{"compound": "Na3Ta4Si3Ru3O25", "space_group": "P-1, No. 2", "method": "ML-r2SCAN+U", "ε(0)": 35.5}
{"compound": "Y6Sb2Te3S8", "space_group": "Immm, No. 71", "method": "ML-r2SCAN and r2SCAN+rVV10", "ε(0)": 28.4}
{"compound": "CuLaGaO4", "space_group": "Pnma, No. 62", "method": "ML-r2SCAN", "ε(0)": 15.7}
{"compound": "CaTb2Se4", "space_group": "P2/m, No. 10", "method": "ML-r2SCAN and r2SCAN+rVV10", "ε(0)": 14.2}